Properties predicted by machine learning for known or invented materials (not first-principles results):

an ML model of the study of a defect (r2SCAN+rVV10, against HSE06's band edges) gives interstitial H in ReTe2 [P-1] (remark: further charges may be stable) a defect's formation energy in mid-gap, under the growth that favours it of 1.48 eV.
ML-r2SCAN+U predicts that Ni2Hf3Fe(PO4)6 [P1] has an estimated band gap of 2.20 eV.